# A fitted model's guesses

Within ML-DFT (r2SCAN), amorphous Si60Hf25Ti10B5 oxide (remark: a learned potential made the glass) is found to have a dielectric constant κ (static) of 6.94.

amorphous Si38B34H28 at 2.081 g/cm³ was studied in ML-DFT (r2SCAN) (remark: a learned potential made the glass), where its dielectric constant κ (static) equals 14.5.

Within ML-DFT (r2SCAN), amorphous hafnium boron germanium oxide (Hf0.62B0.33Ge0.05O1.835) (remark: a learned potential made the glass) is found to have a dielectric constant κ (static) of 13.1.

Within ML-DFT (r2SCAN), a-Si-Sn (14 at.% Sn, balance Si) (remark: a learned potential made the glass) is found to have a dielectric constant κ (static) of 17.7.

Within ML-DFT (r2SCAN), amorphous Se48Zn25Ga17W10 oxide (remark: a learned potential made the glass) is found to have a dielectric constant κ (static) of 9.6.

Within ML-DFT (r2SCAN), a-SiC0.439N (2.818 g/cc) (remark: a learned potential made the glass) is found to have a dielectric constant κ (static) of 9.3.

amorphous Ti68P13Al12W7 oxide was studied in ML-DFT (r2SCAN) (remark: a learned potential made the glass), where its dielectric constant κ (static) equals 18.5.

amorphous Hf77Ti12Zr11 oxide was studied in ML-DFT (r2SCAN) (remark: a learned potential made the glass), where its dielectric constant κ (static) equals 20.6.

amorphous Ta59Na24Si17 oxide was studied in ML-DFT (r2SCAN) (remark: a learned potential made the glass), where its dielectric constant κ (static) equals 13.0.

a-Se-As-Hf (41 at.% As and 9 at.% Hf, balance Se) was studied in ML-DFT (r2SCAN) (remark: a learned potential made the glass), where its dielectric constant κ (static) equals 12.8.

Within ML-DFT (r2SCAN), a-S-Sb-Se-Zr (21 at.% Sb, 17 at.% Se and 8 at.% Zr, balance S) (remark: a learned potential made the glass) is found to have a dielectric constant κ (static) of 17.3.

Within ML-DFT (r2SCAN), amorphous tungsten aluminum silicon oxide (W0.63Al0.26Si0.11O2.5) (remark: a learned potential made the glass) is found to have a dielectric constant κ (static) of 7.47.

amorphous tantalum sodium silicon oxide (Ta0.52Na0.25Si0.23O1.885) was studied in ML-DFT (r2SCAN) (remark: a learned potential made the glass), where its dielectric constant κ (static) equals 11.7.

a-Ta-Hf-O (cation ratio Ta:Hf = 87:13) was studied in ML-DFT (r2SCAN) (remark: a learned potential made the glass), where its dielectric constant κ (static) equals 18.8.

a-Al19Zr14.3Si5.4O47.8N13.5 was studied in ML-DFT (r2SCAN) (remark: a learned potential made the glass), where its dielectric constant κ (static) equals 14.3.

amorphous Nb86Ga10Si4 oxide was studied in ML-DFT (r2SCAN) (remark: a learned potential made the glass), where its dielectric constant κ (static) equals 20.3.